# Values estimated by a neural network for materials that may not exist (not simulated directly)

When La incorporated on the Sr sublattice (La_{Sr}) in Sr2MgAs2 (Cmc21) is calculated with ML-r²SCAN+rVV10 with HSE06 band edges (remark: further charges may be stable), the transition level above valence band (+1/0) is 1.81 eV.
We ran ML-r²SCAN+rVV10 on In3TeSe3 (R-3) and found that its predicted band gap is 0.00 eV.
When a Ga0.8125In0.1875As/Zn0.25Mg0.75S0.875Te0.125 heterostructure, strained to GaAs (001) is calculated with ML-HSE06 + SOC (remark: this method failed a lab check), the hole barrier from the first layer into the second is 1.54 eV.
We ran ML-HSE06 on a learned potential's paths on migration of the Ga vacancy in ordered In0.5Ga0.5P (R3m) (ion charge: 3, path: the easiest) and found that its migration barrier is 1.85 eV.
When an a-Ga0.5Zr0.5O1.5N0.17/ML WSe2 gate stack is calculated with ML-r²SCAN with hybrid band edges (remark: a learned potential made the glass; this method failed a lab check), the electron barrier is 0.81 eV.
When Fe and Ge on each other's sites in Fe3Ge (Pmmn) (charge: 0) is calculated with ML-DFT-r2SCAN, the energy to exchange two nearby atoms is 1.10 eV.
When NiGaCrO4 (P-1) is calculated with ML-r²SCAN+U and HSE06, the electronic permittivity is 4.30.
We ran ML-r²SCAN+U on MnHf3O8 (P63mc) and found that its electron effective mass is 9.1 electron masses.
When interstitial Al in Al23Ge6MoO48 (Pm) is calculated with ML-DD-RSH-CAM (remark: further charges may be stable), the transition level above valence band (+1/0) is 4.65 eV.
When the (001) YCuOS surface (P4/nmm) is calculated with ML-r²SCAN+rVV10, the surface energy is 1.06 J/m².
We ran ML-DFT-r2SCAN on H-terminated diamond(001) contacted by CuTe and found that its interface energy is 0.82 J/m².
When a Mg0.0625Cd0.9375Se/ZnTe heterostructure, strained to In0.75Al0.25As (001) is calculated with ML-HSE06 + SOC (remark: this method failed a lab check), the electron barrier from the first layer into the second is 1.41 eV.
When LaTiNbO6 (P212121) is calculated with ML-DFT-r2SCAN, the hole mass is 5.0 m_e.
We ran ML-r²SCAN with HSE06 band edges on N incorporated on the Ge sublattice (N_{Ge}) in ordered Ge0.3125Si0.6875 (Cm) (remark: further charges may be stable) and found that its transition level above valence band (0/-1) is 0.68 eV.
When a native Si interstitial (Si_{i}) in SiP (C2/m) is calculated with an ML model of the study of a defect (r²SCAN+rVV10, against HSE06's band edges) (remark: further charges may be stable), the defect's formation energy in mid-gap, under the growth that favours it is 2.27 eV.
We ran ML-DFT-r2SCAN on the (001) PrZnPO surface (P4/nmm) (from the bulk band edges) (remark: 4f levels left out) and found that its ionization energy is 4.99 eV.
When Li2MgSiS4 (I-42m) is calculated with ML-HSE06+D3, the formation energy is -1.30 eV per atom.
We ran ML-DFT-r2SCAN on Ti4In3 (I4/mmm) and found that its shear modulus is 57 GPa.
We ran ML-DFT-r2SCAN on LaTa3O9 (Pnma) and found that its static dielectric constant is 66.
When Sc2Pt4Ge3Ni (P-4m2) is calculated with ML-DFT-r2SCAN, the predicted band gap is 0.00 eV.
When Na2La14Ge7Te8 (C2/m) is calculated with ML-DFT-r2SCAN, the shear modulus is 28.6 GPa.
We ran ML-DFT-HSE06 on S on Bi's site in RbBiSiS4 (P21/c) (remark: further charges may be stable) and found that its transition level above valence band (+1/0) is 1.08 eV.
When NaCaCl3 (Pm-3m) is calculated with ML-r²SCAN+rVV10, the electron effective mass is 0.45 electron masses.
We ran ML-r²SCAN+rVV10 on a film of Mn3Ga(001) on InP(110) (remark: this method failed a lab check) and found that its work of separation is 2.21 J/m².